Estimates for ideal, clean interfaces

{"compound": "Sr3As4 (110) [Fdd2] on top of PbS (100) [Fm-3m]", "method": "surrogate r2SCAN+rVV10", "work of separation W_sep [J m-2]": 0.69}
{"compound": "Im-3m Na(110) on R-3m NaYS2(10-11)", "method": "surrogate r2SCAN+rVV10", "remark": "this method failed a lab check: work of separation", "work of separation W_sep [J m-2]": 0.51}
{"compound": "Co2Si (100) [Pnma] on top of Ta3Al2C (100) [P4_132]", "method": "surrogate r2SCAN+rVV10", "work of separation W_sep [J m-2]": 5.91}
{"compound": "NbAu2 (10-10) [P6/mmm] on top of CuGaS2 (103) [I-42d]", "method": "surrogate r2SCAN+rVV10", "remark": "this method failed a lab check: work of separation", "work of separation W_sep [J m-2]": 2.82}
{"compound": "PtSb (10-10) [P6_3/mmc] on top of CuAu (001) [P4/mmm]", "method": "surrogate r2SCAN+rVV10", "work of separation W_sep [J m-2]": 2.26}
{"compound": "FePt (100) [P4/mmm] on top of ZnCN2 (110) [I-42d]", "method": "surrogate r2SCAN+rVV10", "remark": "this method failed a lab check: work of separation", "work of separation W_sep [J m-2]": 1.2}
{"compound": "Ba3SnO (100) [Pm-3m] on top of Sb2S3 (100) [Pnma]", "method": "surrogate r2SCAN+rVV10", "remark": "this method failed a lab check: work of separation", "work of separation W_sep [J m-2]": 1.58}
{"compound": "P21/m Pt6Si5(001) on Pm-3m LaPb3(111)", "method": "surrogate r2SCAN+rVV10", "work of separation W_sep [J m-2]": 2.3}
{"compound": "NbPd3 (112) [I4/mmm] on top of Tl (10-10) [P6_3/mmc]", "method": "surrogate r2SCAN+rVV10", "work of separation W_sep [J m-2]": 1.96}
{"compound": "Ni2Ge (100) [Pnma] on top of LuNbO4 (010) [C2/c]", "method": "surrogate r2SCAN+rVV10", "remark": "this method failed a lab check: work of separation", "work of separation W_sep [J m-2]": 0.96}
{"compound": "Ni2In3 (0001) [P-3m1] on top of SbI3 (0001) [R-3]", "method": "surrogate r2SCAN+rVV10", "remark": "this method failed a lab check: work of separation", "work of separation W_sep [J m-2]": 0.44}
{"compound": "PtGe (001) [Pnma] on top of ZrSi2 (001) [Cmcm]", "method": "surrogate r2SCAN+rVV10", "work of separation W_sep [J m-2]": 2.11}
{"compound": "Co2B (211) [I4/mcm] on top of CuInSe2 (101) [I-42d]", "method": "surrogate r2SCAN+rVV10", "remark": "this method failed a lab check: work of separation", "work of separation W_sep [J m-2]": 1.6}
{"compound": "Sc3InN (100) [Pm-3m] on top of CoSi (100) [P2_13]", "method": "surrogate r2SCAN+rVV10", "work of separation W_sep [J m-2]": 3.68}
{"compound": "MoP (10-11) [P-6m2] on top of HfB2 (10-11) [P6/mmm]", "method": "surrogate r2SCAN+rVV10", "work of separation W_sep [J m-2]": 4.98}
{"compound": "Pnma IrSi(101) on P4/mmm MnAl(001)", "method": "surrogate r2SCAN+rVV10", "work of separation W_sep [J m-2]": 3.66}